Task: estimate the ML-HSE06 result for the (110) surface plane of thorium molybdenum oxide Th2MoO5 in I4/m (from the bulk band edges).
Answer: ionization energy 3.29 eV